Estimates, from a fitted model

# ML-estimated band gap energy [eV]; ML-estimated Young's modulus E [GPa]; ML-estimated modulus of compression [GPa]
Na$_{0.5}$Co$_{0.5}$C, 1.4 100 68
monoclinic Ge$_{0.9}$S$_{2}$Sn$_{0.1}$ (P2$_{1}$/c), 3.2 30 17
Tb3Zn2Cd3Ag3Te11, 1.1 45 39
CdAlAsS, 2.2 76 70
K2Hg3I8, 2.5 15 12
CsPrGeSe4, 2.3 30 20
Cu$_{2}$HgTe$_{4}$Cl$_{7}$, 1.6 26 23
BaY$_{1.94}$In$_{0.06}$NiO$_{5}$, 2.3 170 130
LiAg$_{0.15}$Cu$_{2.85}$TiS$_{4}$, 2.2 62 55
CoI$_{3}$, 1.8 21 14
CsAg$_{2}$TeSe$_{6}$, 1.6 28 21
TbTaCu2O6, 2.1 170 130
NaPSe$_{2}$, 2.1 29 21
Ce$_{3}$GaS$_{6}$, 1.9 79 70
K$_{0.85}$Cs$_{0.15}$NbSe$_{2}$, 1.0 90 63
TbKSe2, 3.0 60 39
Sn0.94Mn0.06O2, 3.6 260 210
K$_{2}$PdBr$_{6}$, 1.6 17 16
Sn0.99Cd0.01Te, 0.23 59 38
K$_{2}$ZnSn$_{2}$S$_{0.3}$Se$_{5.7}$, 2.0 28 19
SnV$_{2}$S$_{6}$, 0.61 61 47
Ce$_{2}$Sc$_{2}$O$_{5}$S$_{2}$, 2.5 150 130
Ge$_{2}$Sb$_{2}$Te$_{4.8}$O$_{0.2}$, 0.53 49 39
P$_{2}$S$_{2.11}$Se$_{0.89}$, 2.6 25 14
GdHg3(SeCl3)2, 3.0 26 26
NdMoO$_{3}$, 1.3 180 170
ZnIn2Se3.4S0.6, 2.0 51 40
ZnSe0.67S0.33, 2.9 80 70
Tl0.4Cu0.6BS2, 2.4 60 45
AgBiTeS, 0.31 42 53
K1.25Rb0.75ZnTe2, 2.8 22 18
Cs4CuSb2Br12, 1.2 18 15